Estimates for ideal, clean interfaces

Within estimated r2SCAN+rVV10, tetragonal W<sub>2</sub>B (211) with a hexagonal BaAg<sub>5</sub> (10-10) overlayer is found to have a work of separation W<sub>sep</sub> of 2.34 J/m².

Within estimated r2SCAN+rVV10, orthorhombic P (010) with a trigonal V<sub>6</sub>C<sub>5</sub> (0001) overlayer (remark: this method failed a lab check: work of separation) is found to have a work of separation W<sub>sep</sub> of 1.85 J/m².

Within estimated r2SCAN+rVV10, rhombohedral LaAlO<sub>3</sub> (10-14) with a hexagonal Hf<sub>5</sub>Si<sub>3</sub> (10-10) overlayer (remark: this method failed a lab check: work of separation) is found to have a work of separation W<sub>sep</sub> of 2.45 J/m².

Within estimated r2SCAN+rVV10, Ir(001) on W2C(111) (ζ-Fe2N structure) (remark: this method has passed no lab check, and failed one on pairs that react) is found to have a work of separation W<sub>sep</sub> of 4.82 J/m².

Sr(001) on ZrO2(111) (baddeleyite structure) was studied in estimated r2SCAN+rVV10 (remark: this method failed a lab check: a work of adhesion's change between two substrates), where its work of separation W<sub>sep</sub> equals 0.83 J/m².

Within estimated r2SCAN+rVV10, P63/mmc Os(0001) on I4/mmm Y2BiO2(101) is found to have a work of separation W<sub>sep</sub> of 1.85 J/m².

the Ir (001)–TiAl-terminated antiperovskite-type Ti<sub>3</sub>AlC (111) interface was studied in estimated r2SCAN+rVV10 (remark: this method has passed no lab check, and failed one on pairs that react), where its work of separation W<sub>sep</sub> equals 6.42 J/m².

trigonal La<sub>2</sub>O<sub>2</sub>S (0001) with a rhombohedral LaAlO<sub>3</sub> (10-11) overlayer was studied in estimated r2SCAN+rVV10, where its work of separation W<sub>sep</sub> equals 0.97 J/m².

Within estimated r2SCAN+rVV10, Im-3m Mo(100) on Cmce Ba2PdF6(100) (remark: this method failed a lab check: work of separation) is found to have a work of separation W<sub>sep</sub> of 1.48 J/m².

Pm-3m YPd3(110) on Im-3m Nb(111) was studied in estimated r2SCAN+rVV10, where its work of separation W<sub>sep</sub> equals 4.22 J/m².

Pnnm FeP2(010) on I-42d AgAlS2(101) was studied in estimated r2SCAN+rVV10, where its work of separation W<sub>sep</sub> equals 1.03 J/m².

Within estimated r2SCAN+rVV10, rock-salt KH (110) with a tetragonal ZnF<sub>2</sub> (100) overlayer is found to have a work of separation W<sub>sep</sub> of 0.6 J/m².

Fm-3m HoS(100) on Ibam SiS2(010) was studied in estimated r2SCAN+rVV10 (remark: this method failed a lab check: work of separation), where its work of separation W<sub>sep</sub> equals 0.66 J/m².

cubic LaNi<sub>2</sub> (100) with a tetragonal Ni<sub>2</sub>B (211) overlayer was studied in estimated r2SCAN+rVV10, where its work of separation W<sub>sep</sub> equals 3.49 J/m².

Within estimated r2SCAN+rVV10, rhombohedral LaAlO<sub>3</sub> (01-12) with a fcc Au (111) overlayer (remark: this method failed a lab check: work of separation) is found to have a work of separation W<sub>sep</sub> of 0.95 J/m².

rock-salt KF (100) with a tetragonal ZrSiS (001) overlayer was studied in estimated r2SCAN+rVV10 (remark: this method failed a lab check: work of separation), where its work of separation W<sub>sep</sub> equals 0.23 J/m².